ML estimates for known or invented materials (not first-principles results)

Calculations on Y3AuS2 (space group Immm, no. 71) with ML-r2SCAN yield a mean ε2 over 800–2500 nm (interband only, no Drude term) of 21.